# Properties predicted by machine learning (not first-principles results)

Compound & Functional & Remark & Work of interfacial separation [J m⁻²] \\
\hline
P-3m1 Ta2C(0001) on F-43m GaP(110) & ML-r2SCAN+rVV10 & this method failed a lab check & 3.32 \\
hexagonal Ti$_2$GaC(0001) with an orthorhombic thorium disulfide (011) overlayer & ML-r2SCAN+rVV10 & this method failed a lab check & 2.83 \\